Estimates for ideal, clean interfaces

We ran ML-estimated r²SCAN+rVV10 on VB2 (10-12) grown on CdSnAs2 (110) (remark: this method failed a lab check: work of separation) and found that its interfacial work of separation is 2.34 J/m2.
When CuInSe2 (110) grown on CaBr2 (010) is calculated with ML-estimated r²SCAN+rVV10, the interfacial work of separation is 0.31 J/m2.